Estimates for ideal, clean interfaces

Calculations on a HoRh(100) (Pm-3m)/InGaO3(10-12) (P63/mmc) stack with surrogate r2SCAN+rVV10 (remark: this method failed a lab check: work of separation) yield an ideal work of separation of 3.77 J/m2.
With surrogate r2SCAN+rVV10, we obtain for a ScPt3(111) (Pm-3m)/BeO(0001)A (P63mc) stack (remark: this method failed a lab check: work of separation) an ideal work of separation of 2.41 J/m2.
With surrogate r2SCAN+rVV10, we obtain for P3121 B2O3(01-11) on Fm-3m NaI(100) an ideal work of separation of 0.3 J/m2.
Calculations on Im-3m Mo(110) on P63/mmc Nb2GaC(0001) with surrogate r2SCAN+rVV10 yield an ideal work of separation of 5.27 J/m2.
Calculations on P4/mmm TiAl(001) on Im-3m Li(110) with surrogate r2SCAN+rVV10 yield an ideal work of separation of 2.3 J/m2.
With surrogate r2SCAN+rVV10, we obtain for Pb(111) on CaWO4(001) (scheelite structure) (remark: this method failed a lab check: a work of adhesion's change between two substrates) an ideal work of separation of 0.31 J/m2.
Calculations on an Al2O3(01-12) (R-3c)/CdP2(010) (Pna21) stack with surrogate r2SCAN+rVV10 yield an ideal work of separation of 0.61 J/m2.
With surrogate r2SCAN+rVV10, we obtain for Pm-3m NbO(100) on I-42d AgInTe2(001) (remark: this method failed a lab check: work of separation) an ideal work of separation of 2.08 J/m2.